Estimates, from a fitted model

ML-estimated Debye temperature [kelvins]
LaNaAl4P2 (lanthanum sodium aluminum phosphide): 377
Ni5GaB2 (nickel gallium boride): 433
LaMgCu4 intermetallic: 269
LaGa2P3 (lanthanum gallium phosphide): 356
Sn0.999Se0.991B0.01: 188
Ni3In2Te0.12S1.88: 271
SiPd2Te: 201
Zn2SiRu5O2: 370